Machine-learning estimates, not calculations

Calculations on a NaCl(110)/Ca$_{3}$AsN(100) stack with ML-r2SCAN+rVV10 yield an interfacial work of separation of 0.6 J/m^2. Calculations on C2/m Ni3Sn4(001) on Pnnm CuSe2(001) with ML-r2SCAN+rVV10 yield an interfacial work of separation of 1.4 J/m^2.